Surrogate-model predictions for known or invented materials:

[ML-GW (G₀W₀@r2SCAN)] ordered SrZr0.5Ti0.5O3 [I4mm]: predicted energy band gap = 4.4 eV
[ML-r2SCAN] glassy boron yttrium oxide (Y/(B+Y) = 0.05) (remark: a learned potential made the glass): zero-frequency dielectric constant = 4.2
[ML-r2SCAN+rVV10] C4H8N2O2 [P-1]: predicted energy band gap = 4.4 eV
[ML-r2SCAN+rVV10] FrGaSe2 [C2/c]: bulk elastic modulus = 19 GPa